ML estimates for materials that may not exist (not first-principles results):

ML-DFT-r2SCAN run on SrCd2In (Amm2), neutral Cd vacancy, Cd-rich finished: ΔEf = 0.71 eV
ML-r²SCAN+rVV10 with HSE06 band edges run on P21 Te2O5(001) on P42/mnm FeF2(101) finished: valence-band edge of Te2O5 above that of FeF2 = -1.64 eV
ML-r²SCAN+rVV10 run on amorphous Ge–As–Sb–Te (39 at.% Ge, 20 at.% As, 29 at.% Sb and 12 at.% Te) (remark: a learned potential made the glass) finished: mass density = 5.59 g cm⁻³
ML-DD-RSH-CAM run on HgMgClS (R3m), Au substituting for Hg (remark: further charges may be stable) finished: (0/1-) acceptor level above the valence band = 1.60 eV
ML-DFT-HSE06 run on Ba5As4 (Pnma), (001) surface, from the bulk band edges finished: VBM depth below vacuum = 2.24 eV
ML-DFT-r2SCAN run on V2Ni8Pd (C2/m) finished: free-carrier plasma frequency = 2.63 eV
ML-DFT-r2SCAN run on amorphous CaLaON (40.7 at.% Ca, 8.3 at.% La, 46.4 at.% O and 4.6 at.% N) (remark: a learned potential made the glass) finished: static dielectric constant ε0 = 16.7
ML-DFT-r2SCAN run on Ca2MgHg3O6 (P6_3/mcm), temperature: 300 finished: average LTC at 300 K excluding isotope scattering, from r2SCAN Boltzmann transport calculations = 8.7 W/(m·K)